Estimated by a model fitted to DFT

Pm-3n W(110) on C2221 Y3TaO7(100) by ML-estimated r²SCAN+rVV10 (remark: this method failed a lab check: work of separation) → work of separation 2.5 J/m²
I-4 Cu2ZnSnS4(001) on P-43m Cu3NbSe4(100) by ML-estimated r²SCAN+rVV10 → work of separation 1.2 J/m²
orthorhombic SrZnO₂(100) on cubic GaN(111)B by ML-estimated r²SCAN+rVV10 → work of separation 1.9 J/m²
hexagonal Zr₅Al₃C(10-11) on rhombohedral RbErS₂(10-14) by ML-estimated r²SCAN+rVV10 (remark: this method failed a lab check: work of separation) → work of separation 1.3 J/m²
cubic ScB₁₂(110) on cubic KHgF₃(110) by ML-estimated r²SCAN+rVV10 (remark: this method failed a lab check: work of separation) → work of separation 3.1 J/m²
monoclinic TiS₃(10-1) on rhombohedral GaF₃(10-14) by ML-estimated r²SCAN+rVV10 → work of separation 0.5 J/m²
rhombohedral NaBiO₃(0001) on tetragonal CdAs₂(100) by ML-estimated r²SCAN+rVV10 → work of separation 0.9 J/m²
cubic LaCd(110) on L21 Co₂FeAl(110) by ML-estimated r²SCAN+rVV10 → work of separation 3.1 J/m²
P6322 Ni3N(11-21) on I4/mmm NbGa3(101) by ML-estimated r²SCAN+rVV10 → work of separation 3.6 J/m²
orthorhombic Cu₂SnTe₃(010) on hexagonal Zr(0001) by ML-estimated r²SCAN+rVV10 → work of separation 2.4 J/m²
fluorite-type HgF₂(110) on cubic PbSe(110) by ML-estimated r²SCAN+rVV10 → work of separation 1 J/m²
tetragonal W₅Si₃(110) on spinel ZnAl₂S₄(100) by ML-estimated r²SCAN+rVV10 (remark: this method failed a lab check: work of separation) → work of separation 2.2 J/m²
I4/mcm Ta2Ni(101) on I4/m Hf5Te4(110) by ML-estimated r²SCAN+rVV10 → work of separation 2.3 J/m²
cubic LaPd₃(111) on rhombohedral InF₃(0001) by ML-estimated r²SCAN+rVV10 (remark: this method failed a lab check: work of separation) → work of separation 1.8 J/m²
zinc-blende AlSb(111)B on rhombohedral RbSmSe₂(0001) by ML-estimated r²SCAN+rVV10 → work of separation 0.4 J/m²
tetragonal NbTe₄(110) on cubic AlP(110) by ML-estimated r²SCAN+rVV10 (remark: this method failed a lab check: work of separation) → work of separation 0.6 J/m²
rhombohedral CaCN₂(11-20) on zircon-type TbAsO₄(100) by ML-estimated r²SCAN+rVV10 → work of separation 0.9 J/m²
hexagonal CaTa₄O₁₁(11-20) on hexagonal K₃Bi(10-10) by ML-estimated r²SCAN+rVV10 → work of separation 1.3 J/m²
rhombohedral Cs₂O(0001) on hexagonal AlN(0001)A by ML-estimated r²SCAN+rVV10 → work of separation 0.6 J/m²
hcp Os(0001) on orthorhombic Co₂Si(001) by ML-estimated r²SCAN+rVV10 → work of separation 4.9 J/m²
tetragonal NbP(001) on monoclinic TaTe₂(20-1) by ML-estimated r²SCAN+rVV10 → work of separation 2.1 J/m²
tetragonal Na₂HgO₂(001) on cubic CaO(100) by ML-estimated r²SCAN+rVV10 → work of separation 1.3 J/m²
trigonal BaMg₂Bi₂(10-11) on rhombohedral Sr₂NBr(10-14) by ML-estimated r²SCAN+rVV10 → work of separation 0.6 J/m²
Zr(0001) on Ti-ended Ti2SnC(0001) (211 MAX structure) by ML-estimated r²SCAN+rVV10 (remark: this method has passed no lab check, and failed one on pairs that react) → work of separation 3.9 J/m²